Calculated results with some random noise added

With approximate HSE06, we obtain for Te_Si bound to a nearest-neighbour Si vacancy [-2] in SiC (4H) a migration enthalpy (within the (0 0 1) plane) of 4.18 eV. Calculations on the Al_Zr-Ta_Hf pair in Hf0.5Zr0.5O2 in hafnia's polar orthorhombic form, with Hf and Zr in alternate (001) planes with approximate HSE06 (remark: some electrons of Al_Zr–Ta_Hf(-3) may be the host's own) yield a transition level above valence band (-2/-3) of 5.4 eV. With approximate HSE06, we obtain for a complex of Bi on the Si site and the Si vacancy in diamond cubic Si (Fd-3m) (remark: at or just beyond a band edge in HSE06) a ε(+2/+1) above the valence band maximum of -0.03 eV. With approximate HSE06, we obtain for a nearest-neighbor pair of a Zn_Ga substitution and substitutional magnesium on the gallium sublattice in beta-Ga2O3 (remark: the host may rearrange around Mg_Ga–Zn_Ga(+1)) a ε(+1/0) − E_V of 0.9 eV. With approximate HSE06, we obtain for the Ge_Zr-Nb_Zr complex in monoclinic ZrO2 a complex binding energy, Ge_Zr(-2) + Nb_Zr(-1) → Ge_Zr–Nb_Zr(-3) of 0.76 eV. With approximate HSE06, we obtain for the B_Mg substitutional defect with F substituting for O as its nearest neighbour in B1 MgO (remark: B_Mg–F_O can rearrange into a lower defect) a binding energy for all-neutral constituents of 1.99 eV. Calculations on Cr_int, q = 0 in zinc-blende BAs with approximate r2SCAN (remark: At the highest saddle the closed shell isn't the lowest electronic state; If the spin changes on the way, to 4 unpaired electrons, the barrier in r2SCAN could be as low as 1.86 eV; If the spin changes on the way, to 4 unpaired electrons, the barrier in HSE06 could be as low as 1.51 eV; If the spin changes on the way, to 2 unpaired electrons, the barrier in r2SCAN in the smaller cell could be as low as 2.58 eV) yield an energy barrier for diffusion (excluding formation) (in all three dimensions) of 3.4 eV. With approximate HSE06, we obtain for the nearest-neighbour pair of one Zr atom in place of a host Hf atom and F substituting for O in o-HfO2 (Pca21) a binding energy (positive if they attract) (F_O(0) + Zr_Hf(0) → F_O–Zr_Hf(0)) of 0.3 eV.